Neural-network predictions for known or invented materials (not calculations):

With ML-r2SCAN, we obtain for non-crystalline Co–Hf–Nb–Ta (66 at.% Co, 15 at.% Hf, 11 at.% Nb and 8 at.% Ta) (remark: a learned potential made the glass; the modulus is about 15% above a fully relaxed glass's) an E-modulus of 143 GPa.

With ML-r2SCAN, we obtain for the (0001) surface of Ca2PtZn6 (P-3m1) a WF of 3.04 eV.

With ML-r²SCANh, we obtain for AlIrO3 (R3c) an estimated band gap of 3.14 eV.

Calculations on triclinic C10H6NdO5 (P-1, triclinic) with ML-r²SCAN+rVV10 (remark: 4f levels left out) yield an estimated band gap of 3.39 eV.

Calculations on trigonal Lu4Ge4RhAu (P31m, trigonal) with ML-r²SCAN, quasi-harmonic to first order yield a mean linear thermal expansion coefficient at 300 K from r2SCAN of 11.6 ×10⁻⁶ K⁻¹.

Calculations on amorphous As13Si7S51Te29 with ML-r²SCAN+D3 (remark: a learned potential made the glass) yield an estimated E_g excluding tail states of 1.43 eV.

With an ML model of a dielectric-dependent hybrid+SOC, we obtain for PbSn0.75Ti0.25O3/KTaO3 on LaScO3(001) (remark: this method failed a lab check) a VBO (PbSn0.75Ti0.25O3 − KTaO3) of 0.58 eV.

With ML-r2SCAN, we obtain for monoclinic NiPbSi2 (P21/m, monoclinic) an E_f of -0.08 eV per atom.

Calculations on V_Se× in monoclinic Tl2Y2HfSe6 (C2/m, monoclinic) (Se-rich limit) with ML-r2SCAN yield an energy of formation of 4.06 eV.

With ML-r²SCAN+rVV10, we obtain for amorphous Ti66Te34 oxide (remark: a learned potential made the glass) a formation energy of -2.53 eV per atom.

With ML-r²SCAN+rVV10, we obtain for zinc-blende BeTe(110) covered by hexagonal Ru7B3(10-10) (remark: this method failed a lab check) a work of separation (WoS) of 2.06 J/m^2.

With ML-r2SCAN, we obtain for monoclinic ordered CaSiAs1.5P0.5 (C2, monoclinic) a clamped-ion dielectric permittivity ε(∞) of 9.1.

Calculations on monoclinic Ag2BeSnTeS3 (Cm, monoclinic) with ML-r²SCAN+rVV10 yield a static ε_r of 10.7.

Calculations on orthorhombic BaSe14CoO16 (Pmmm, orthorhombic) with ML-r²SCAN+U yield an estimated band gap of 2.00 eV.

With ML-r²SCAN+U+rVV10, we obtain for trigonal InCrSnCl6 (P312, trigonal) an E_f of -1.18 eV per atom.

Calculations on Y-Si-Ta-O-N glass (cation ratio Y:Si:Ta = 42:40:18, N/(N+O) = 0.14) with ML-HSE06 (remark: a learned potential made the glass) yield an estimated electronic band gap taking tail states into account of 4.38 eV.